Zn6Ni9O10F10 (P-1) by ML-r2SCAN+rVV10 → rigidity modulus 64 GPa